Output of a DFT surrogate for materials that may not exist (not first-principles results).

Ba$_{2}$Ga$_{5}$OsPt intermetallic [#25] / ML-r2SCAN meta-GGA / plasma energy ħω_p: 3.01 eV
Sc$_{13}$In$_{9}$Cu$_{3}$AgPt$_{2}$ [#12] / ML-r2SCAN meta-GGA / plasma energy ħω_p: 2.40 eV
LaAlNiIn3 [P-1] / ML-r2SCAN meta-GGA / plasma energy ħω_p: 3.49 eV
Ba2Mg4Cd4Bi4As3 [C2/m] / ML-r²SCAN+rVV10 / plasma energy ħω_p: 2.35 eV
Sc4PdAl3 [P4/mmm] / ML-r2SCAN meta-GGA / plasma energy ħω_p: 3.32 eV
Zr$_{4}$GaIn intermetallic [#124] / ML-r2SCAN meta-GGA / plasma energy ħω_p: 3.33 eV
gold palladium phosphide Au$_{3}$Pd$_{4}$P$_{4}$ [#47] / ML-r2SCAN meta-GGA / plasma energy ħω_p: 3.83 eV
BaLaPdSi3 [Immm] / ML-r2SCAN meta-GGA / plasma energy ħω_p: 2.24 eV
YMg$_{2}$Sn$_{2}$ intermetallic [#164] / ML-r²SCAN+rVV10 / plasma energy ħω_p: 4.10 eV
yttrium manganese sulfide Y$_{3}$MnS [#63] / ML-r2SCAN meta-GGA / plasma energy ħω_p: 1.82 eV
barium lanthanum selenide Ba$_{3}$LaSe$_{4}$ [#12] / ML-r2SCAN meta-GGA / plasma energy ħω_p: 2.80 eV
Mg$_{2}$CuZn intermetallic [#225] / ML-r2SCAN meta-GGA / plasma energy ħω_p: 8.31 eV
La4Mg2In5Ga2 [F-43m] / ML-r2SCAN meta-GGA / plasma energy ħω_p: 2.21 eV
Sr8Al4Zn12In3Ga9Ge4 [I4/mmm] / ML-r2SCAN meta-GGA / plasma energy ħω_p: 3.77 eV
Nb$_{2}$Cr$_{2}$Hg$_{5}$Mo$_{4}$PdC$_{5}$ [#99] / ML-r2SCAN meta-GGA / plasma energy ħω_p: 3.30 eV
MoRh$_{2}$Pt intermetallic [#38] / ML-r2SCAN meta-GGA / plasma energy ħω_p: 3.56 eV
rhodium gallium germanide RhGaGe$_{6}$ [#12] / ML-r²SCAN+rVV10 / plasma energy ħω_p: 2.25 eV
Tl3Pb4Cl12 [Im-3] / ML-r²SCAN+rVV10 / plasma energy ħω_p: 1.39 eV
Pr$_{24}$Mg$_{7}$Bi intermetallic [#123] / ML-r2SCAN meta-GGA / plasma energy ħω_p: 2.12 eV
TiFeCoSi$_{4}$Ru$_{3}$ [#69] / ML-r2SCAN meta-GGA / plasma energy ħω_p: 2.68 eV
calcium titanium zinc germanide Ca$_{2}$TiZn$_{5}$Ge$_{2}$ [#115] / ML-r2SCAN meta-GGA / plasma energy ħω_p: 2.82 eV
CaNd$_{2}$Si$_{3}$Sn$_{3}$ [#5] / ML-r2SCAN meta-GGA / plasma energy ħω_p: 3.39 eV
zirconium manganese niobium silicide Zr$_{2}$MnNb$_{2}$Si$_{3}$ [#10] / ML-r2SCAN meta-GGA / plasma energy ħω_p: 2.00 eV
Ca$_{4}$Au$_{9}$Al$_{13}$ intermetallic [#187] / ML-r2SCAN meta-GGA / plasma energy ħω_p: 4.18 eV